ML-r2SCAN+rVV10 gives BiSBr (P21/c) (T/K = 300) a phonon thermal conductivity of the isotopically pure crystal of 1.00 W m⁻¹ K⁻¹. ML-r2SCAN+D3 gives amorphous Sb23Si15As7Te55 (remark: a learned potential made the glass) a predicted band gap (tail states excluded) of 1.15 eV. ML-r2SCAN+rVV10 with HSE06 band edges predicts that a Re(0001) coating on SnO(001) (litharge structure) has an electron injection barrier of -0.17 eV. ML-DFT-r2SCAN predicts that SrZrAl metallic glass (atomic ratio Sr:Zr:Al = 38:36:26) (remark: a learned potential made the glass; the modulus is about 15% above a fully relaxed glass's) has a Young's modulus of 34.3 GPa. ML-DFT-r2SCAN predicts that Au2ZnCa (P21/m) has a predicted energy band gap of 0.00 eV. ML-DFT-r2SCAN gives Ca2Ag2TeO6 (C2/m) a static εr of 7.7. ML-DFT-r2SCAN predicts that Hf6C4As (Cmcm) has a bulk modulus B of 205 GPa. an ML model of a dielectric-dependent hybrid + spin-orbit coupling predicts that a Bi0.5La0.5ScO3/BaSnO3 heterostructure, coherently strained to (001)-oriented LaSc0.25In0.75O3 (remark: this method failed a lab check) has a CBO (second layer − the first layer) of -2.03 eV. ML-r2SCAN+rVV10 with HSE06 band edges predicts that rhombohedral NaNO3(10-11)/cubic SrTiO3(110) has a VBO (film − the substrate) of -1.41 eV. ML-DFT-HSE06 gives InCu2YCa2O7 (P4/mmm) a predicted energy band gap of 2.36 eV. ML-r2SCAN+rVV10 gives the HfGeTe3 bilayer (remark: this method failed a lab check) a work of separation W_sep of 0.305 J m⁻². ML-r2SCAN+rVV10 predicts that Au and La on each other's sites in La3AuGeSe7 (P63) (charge: 0) has an energy cost of swapping two nearby atoms of 2.74 eV. ML-r2SCAN with HSE06's shift gives a-P–Si–Ca–O (18.4 at.% P, 8.1 at.% Si, 5.8 at.% Ca and 67.8 at.% O) (remark: a learned potential made the glass; this method failed a lab check) a predicted Tauc bandgap Eg of 7.48 eV. ML-DFT-r2SCAN gives Ca2GaGeAs (P21/m) an effective mass of electrons of 0.42 mₑ. ML-DFT-r2SCAN gives AlNi2Mg2 (I4/mmm) an electrical resistivity at 300 K of 7.6 μΩ-cm. ML-DFT-r2SCAN predicts that the (010) surface of BaSiP3 (Pna21) (from the bulk band edges) has an IP of 4.38 eV. ML-DFT-HSE06 predicts that P on the Al site in Al2Ba3P4 (C2/c) (remark: further charges may be stable) has a trap level Et − Ev (+/0) of 0.84 eV. ML-r2SCAN+rVV10 predicts that bilayer NaInI4O12 (remark: this method failed a lab check) has a work of separation W_sep of 0.756 J m⁻². ML-DFT-r2SCAN predicts that a-Si–Y–Mg–O (20.7 at.% Si, 13.8 at.% Y, 1.8 at.% Mg and 63.8 at.% O) (remark: a learned potential made the glass) has a predicted band gap including tail states of 4.66 eV. ML-DFT-r2SCAN predicts that the (100) surface of Au6NbW3 (P21/m) has a surface formation energy of 1.10 J m⁻². ML-r2SCAN+rVV10 predicts that HgZnSe2 (P4122) has a predicted energy band gap of 0.67 eV. ML-DFT-HSE06 gives Rb2CaZn2Si2H10 (P-1) a predicted energy band gap of 3.28 eV. ML-DFT-r2SCAN predicts that ZnAs2 (Pna21) has a bulk modulus B of 60 GPa. ML-r2SCAN with HSE06's shift gives a-NbInTeSe (atomic ratio Nb:In:Te:Se = 37:9:38:16) (remark: a learned potential made the glass; this method failed a lab check) a predicted Tauc bandgap Eg of 1.49 eV.